Estimates, from a fitted model

Columns: ML-estimated thermal conductivity κ [W/(m K)]; ML-estimated characteristic Debye temperature [K]; ML-estimated bulk modulus [GPa]; ML-estimated volume per atom [Å³/atom]
MgSiN$_2$Yb$_{0.0038}$Y$_{0.0162}$O$_{0.03}$: 16.8 870 180 10.79
Na$_{0.92}$Ag$_{0.08}$InSe$_2$: 0.89 220 37 24.2
CsY$_{0.7}$Yb$_{0.3}$F$_4$: 1.59 250 38 18.77
Ba$_2$As$_4$Cd$_3$Ni$_4$Sb$_2$: 11.7 230 61 22.2
CeScZn2: 16.2 260 61 22.0
Y$_{0.99}$Mg$_{0.01}$PO$_4$: 9.4 570 150 11.93
Na2MnSi2O6: 2.44 500 72 12.68
KSbS$_{1.8}$Se$_{0.2}$: 0.85 180 19 28.5
In$_{1.8}$Fe$_{0.2}$Si$_2$O$_7$: 6.1 540 180 11.73
ordered Cs$_{0.5}$Li$_{0.5}$Cl: 0.77 200 19 28.1
Ho$_2$Yb$_2$Lu$_2$Si$_6$O$_{21}$: 4.34 480 150 12.60
Cd$_2$Sn: 37.8 180 46 25.5
Na$_8$Fe$_2$BBrO$_7$: 1.79 380 52 14.48
Cu$_3$NbS$_{3.78}$Se$_{0.22}$: 3.43 290 44 20.4
AlVCr$_2$: 13.3 570 150 13.13
cubic ErSbPd (F$\bar{4}$3m): 2.76 270 100 22.6